# Learned estimates of DFT results for known or invented materials (not first-principles results)

## magnesium fluoride (space group #162)
ML-hybrid DFT (HSE06) results
predicted VBM–CBM gap: 9.5 eV

## KAlSe2 (space group #9)
ML-DD-r²SCANH with spin-orbit coupling results
predicted VBM–CBM gap: 4.6 eV

## TaOS (space group #14)
ML-hybrid DFT (HSE06) results
predicted VBM–CBM gap: 0.6 eV

## MnBi2Mo2O12 (space group #60)
ML-hybrid DFT (HSE06) results
predicted VBM–CBM gap: 2.2 eV

## CaMgVInO6 (space group R3)
ML-hybrid DFT (HSE06) results
predicted VBM–CBM gap: 3.6 eV

## C5H8ClNO3 (space group #19)
ML-hybrid DFT (HSE06) results
predicted VBM–CBM gap: 5.7 eV

## NaNiNb2O6 (space group #137)
ML-hybrid DFT (HSE06) results
predicted VBM–CBM gap: 0.0 eV

## Ni2V11Se8 (space group #65)
ML-hybrid DFT (HSE06) results
predicted VBM–CBM gap: 0.0 eV

## MgBi2Se4 (space group #70)
ML-HSE06 with spin-orbit coupling results
predicted VBM–CBM gap: 0.8 eV

## RbHI (space group #69)
ML-hybrid DFT (HSE06) results
predicted VBM–CBM gap: 5.4 eV

## NaLi2Si2IBr6 (space group #161)
ML-hybrid DFT (HSE06) results
predicted VBM–CBM gap: 2.9 eV

## Li4H2Se (space group Cmmm)
ML-hybrid DFT (HSE06) results
predicted VBM–CBM gap: 3.9 eV

## Sc4Bi3As (space group #65)
ML-hybrid DFT (HSE06) results
predicted VBM–CBM gap: 0.0 eV

## Zr5S(AsS4)6 (space group #163)
ML-G0W0 with spin-orbit coupling results
predicted VBM–CBM gap: 2.9 eV

## Na3Ag9AsP3Se16 (space group #18)
ML-hybrid DFT (HSE06) results
predicted VBM–CBM gap: 1.4 eV

## Ca3MgW2O9 (space group #5)
ML-hybrid DFT (HSE06) results
predicted VBM–CBM gap: 1.4 eV

## BaSiMnO5 (space group C2/c)
ML-hybrid DFT (HSE06) results
predicted VBM–CBM gap: 2.6 eV

## Cs2PdCl5 (space group #63)
ML-hybrid DFT (HSE06) results
predicted VBM–CBM gap: 0.9 eV

## Al4O2(BO4)(BO3) (space group #31)
ML-hybrid DFT (HSE06) results
predicted VBM–CBM gap: 6.6 eV

## CsAgGa2S2Cl4 (space group #15)
ML-hybrid DFT (HSE06) results
predicted VBM–CBM gap: 3.8 eV

## YZnInSe3 (space group #63)
ML-hybrid DFT (HSE06) results
predicted VBM–CBM gap: 2.1 eV

## Y2AlLaO6 (space group #14)
ML-hybrid DFT (HSE06) results
predicted VBM–CBM gap: 6.1 eV

## C13H9CoNO5 (space group #74)
ML-hybrid DFT (HSE06) results
predicted VBM–CBM gap: 3.1 eV

## PbAlIO6 (space group #149)
ML-hybrid DFT (HSE06) results
predicted VBM–CBM gap: 3.4 eV

## TiTaV2O9I (space group #85)
ML-hybrid DFT (HSE06) results
predicted VBM–CBM gap: 1.8 eV

## Ag2ZnSiSe3S (space group Cm)
ML-HSE06+D3 results
predicted VBM–CBM gap: 1.7 eV

## Cu2HgAs2 (space group #156)
ML-hybrid DFT (HSE06) results
predicted VBM–CBM gap: 0.0 eV

## Ga3ZrN4 (space group #221)
ML-hybrid DFT (HSE06) results
predicted VBM–CBM gap: 0.0 eV

## Y2InGaSe8 (space group #9)
ML-hybrid DFT (HSE06) results
predicted VBM–CBM gap: 1.8 eV

## Rb2GeMo3O12 (space group #5)
ML-hybrid DFT (HSE06) results
predicted VBM–CBM gap: 4.6 eV

## CoV5S8 (space group #216)
ML-hybrid DFT (HSE06) results
predicted VBM–CBM gap: 0.5 eV

## K2H2Te (space group #166)
ML-hybrid DFT (HSE06) results
predicted VBM–CBM gap: 3.9 eV